Estimated by a model fitted to DFT

At the estimated r2SCAN+rVV10 level, Zn(0001) on Sr-ended SrSnO3(010) (orthorhombic perovskite structure) (remark: this method failed a lab check: a work of adhesion's change between two substrates) shows a work of interfacial separation per unit area of 0.91 J/m^2. At the estimated r2SCAN+rVV10 level, TiRe(100)/PbF2(111) (remark: this method failed a lab check: work of separation) shows an interface separation energy of 1.98 J/m^2. According to estimated r2SCAN+rVV10, Sm2O2S(01-11)/MnSe(100) has an interface separation energy of 1 J/m^2. At the estimated r2SCAN+rVV10 level, P42/mnm MoO2(101) on P-3m1 Ho2O2Se(01-11) (remark: this method failed a lab check: work of separation) shows an interface separation energy of 1.4 J/m^2. At the estimated r2SCAN+rVV10 level, Zr3Te(100)/ScF3(100) (remark: this method failed a lab check: work of separation) shows an interface separation energy of 1.02 J/m^2. At the estimated r2SCAN+rVV10 level, HoMg(110)/cubic NbN(100) shows an interface separation energy of 2.57 J/m^2. At the estimated r2SCAN+rVV10 level, PbSe(100)/GaF3(11-20) shows an interface separation energy of 0.51 J/m^2. According to estimated r2SCAN+rVV10, Pm-3m CoAl(110) on R3m Sb2TeSe2(0001) (remark: this method failed a lab check: work of separation) has an interface separation energy of 1.2 J/m^2. At the estimated r2SCAN+rVV10 level, Pm-3m NbIr3(111) on Fm-3m AgBr(100) (remark: this method failed a lab check: work of separation) shows an interface separation energy of 1.51 J/m^2. According to estimated r2SCAN+rVV10, V2AlC(0001)/TaS2(0001) has an interface separation energy of 3.23 J/m^2. According to estimated r2SCAN+rVV10, Im-3m Ta(110) on Pm-3m NdCd(100) has an interface separation energy of 2.89 J/m^2. According to estimated r2SCAN+rVV10, P63/mmc YSF(10-10) on F-43m VFeSb(110) has an interface separation energy of 1.47 J/m^2. At the estimated r2SCAN+rVV10 level, NbB2(11-20)/Bi2SiO5(100) (remark: this method failed a lab check: work of separation) shows an interface separation energy of 2.42 J/m^2. According to estimated r2SCAN+rVV10, Ra(110)/InN(0001)B (remark: this method failed a lab check: work of separation) has an interface separation energy of 2.37 J/m^2. According to estimated r2SCAN+rVV10, Ag2F(10-10)/CuAl2(101) has an interface separation energy of 2.26 J/m^2. According to estimated r2SCAN+rVV10, WSe2(0001)/Sr2NBr(0001) has an interface separation energy of 0.17 J/m^2.